Within ML-r2SCAN, the (010) face of orthorhombic Bi2CaRu2 in Cmcm is found to have an adsorption energy E_ads of H at the r2SCAN level of -0.24 eV.
The (103) face of tetragonal CuIrNi2Zn2 in P4/mmm was studied in an ML model of the study of adsorption in HSE06+D4 (starting from r2SCAN's structures), where its H2O adsorption energy (HSE06+D4) equals -0.70 eV.
The (100) face of tetragonal InNa2S2Se2Tl in P-4m2 was studied in an ML model of the study of adsorption in HSE06 (starting from r2SCAN's structures), where its DFT-HSE06 adsorption energy of atomic oxygen equals 2.22 eV.
Within ML-r2SCAN, the (100) face of monoclinic Co3Pd7 in C2/m is found to have an adsorption energy E_ads of H at the r2SCAN level of -0.47 eV.
Within ML-r2SCAN, the (11-23) face of rhombohedral Cu3Ni3Tb4 in R3m is found to have an adsorption energy E_ads of O at the r2SCAN level of -2.77 eV.
The (001) face of triclinic Al2Fe7Si3 in P-1 was studied in ML-RPBE, where its E_ad of N using RPBE equals -0.55 eV.
Within ML-RPBE, the (110) surface of HgTe in F-43m is found to have an E_ad of O using RPBE of 2.27 eV.
Within ML-r2SCAN, the (101) face of tetragonal MgMoPt2 in P4/mmm is found to have an adsorption energy E_ads of O at the r2SCAN level of -1.45 eV.
Within ML-r2SCAN, the (115) face of tetragonal GaMg4Mo15 in P4/mmm is found to have an adsorption energy E_ads of H at the r2SCAN level of -1.06 eV.
Within an ML model of the study of adsorption in HSE06+D4 (starting from r2SCAN+rVV10's structures), the (110) face of cubic CoMg in Pm-3m is found to have a ΔE_O* (HSE06+D4) of -1.34 eV.
The (001) surface of Ca2FeAuN in P4/nmm was studied in ML-r2SCAN, where its adsorption energy of CO calculated with the r²SCAN functional equals -1.19 eV.
Within ML-RPBE, the (0001) face of rhombohedral cadmium chloride hydroxide in R-3m is found to have an E_ad of C using RPBE of 4.80 eV.